Surrogate-model predictions

Crystal  Theory  Remark  Interfacial work of separation [J/m²]
F-43m AlSb(110) on P21/m PbTi3O7(100)  ML-predicted r²SCAN+rVV10  -  0.72
P6/mmm TaB<sub>2</sub> (0001)/I4/mmm NbGa<sub>3</sub> (001) interface  ML-predicted r²SCAN+rVV10  -  4.92
Pm-3m ZrRu (110)/R-3m Ti<sub>5</sub>Al<sub>2</sub>C<sub>3</sub> (0001) interface  ML-predicted r²SCAN+rVV10  -  4.41
Fe (110) in contact with Si<sub>2</sub>N<sub>2</sub>O (110) (sinoite type)  ML-predicted r²SCAN+rVV10  this method failed its lab check  2.47
Cmc21 Gd3GaO6(110) on I4/mmm CsAuCl3(112)  ML-predicted r²SCAN+rVV10  -  1
I4/mcm W<sub>2</sub>B (101)/Pnma TaVO<sub>5</sub> (100) interface  ML-predicted r²SCAN+rVV10  this method failed a lab check: work of separation  2.03
P6<sub>3</sub>/mmc Ti<sub>2</sub>InN (0001)/Fd-3m ZrW<sub>2</sub> (110) interface  ML-predicted r²SCAN+rVV10  -  4.45
Imma BaAg2(112) on Fm-3m ZrO2(111)  ML-predicted r²SCAN+rVV10  this method failed a lab check: work of separation  1
Pa-3 PdSb<sub>2</sub> (100)/Fm-3m NaCl (100) interface  ML-predicted r²SCAN+rVV10  this method failed a lab check: work of separation  0.2
CoAl (110) in contact with NbN (110) (rock salt type)  ML-predicted r²SCAN+rVV10  this method has passed no lab check, and failed one on pairs that react  3.35
Pnnm NiSb<sub>2</sub> (010)/Immm CsO (011) interface  ML-predicted r²SCAN+rVV10  this method failed a lab check: work of separation  0.44
Pm-3m BaMoO<sub>3</sub> (110)/F-43m AlP (110) interface  ML-predicted r²SCAN+rVV10  this method failed a lab check: work of separation  1.77
Pm-3m LuPd (110)/P6<sub>3</sub>/mcm Mn<sub>5</sub>Ge<sub>3</sub> (10-10) interface  ML-predicted r²SCAN+rVV10  -  2.47
P41212 MgAs4(101) on P4/nmm WO3(001)  ML-predicted r²SCAN+rVV10  -  0.77
I4<sub>1</sub>/amd ZrSiO<sub>4</sub> (110)/Fm-3m SrSe (100) interface  ML-predicted r²SCAN+rVV10  -  0.54
Cmcm FeAl6(100) on P63/mmc Re(10-11)  ML-predicted r²SCAN+rVV10  -  4.6
P2<sub>1</sub>2<sub>1</sub>2<sub>1</sub> BeO<sub>2</sub>H<sub>2</sub> (001)/I4/mmm Cs<sub>2</sub>HgO<sub>2</sub> (001) interface  ML-predicted r²SCAN+rVV10  -  0.52
P6<sub>3</sub>/mmc WSe<sub>2</sub> (0001)/R-3m BaTiF<sub>6</sub> (11-20) interface  ML-predicted r²SCAN+rVV10  -  0.23
Ru(0001) on ZrSiO4(101) (zircon structure)  ML-predicted r²SCAN+rVV10  this method failed a lab check: a work of adhesion's change between two substrates  1.38
P6/mmm YCo<sub>5</sub> (0001)/R-3m Ba<sub>3</sub>V<sub>2</sub>O<sub>8</sub> (0001) interface  ML-predicted r²SCAN+rVV10  this method failed a lab check: work of separation  0.68
La (001) in contact with GaN (10−10) (wurtzite type)  ML-predicted r²SCAN+rVV10  this method failed its lab check  2.42
P6<sub>3</sub>mc MoN (11-20)/R-3m B<sub>6</sub>O (01-12) interface  ML-predicted r²SCAN+rVV10  this method failed a lab check: work of separation  3.91
Pm-3m YbHg (100)/Fm-3m Rh<sub>2</sub>P (110) interface  ML-predicted r²SCAN+rVV10  -  3.12
I-42d ZnGeAs2(110) on Cc Ga2Se3(010)  ML-predicted r²SCAN+rVV10  -  1.27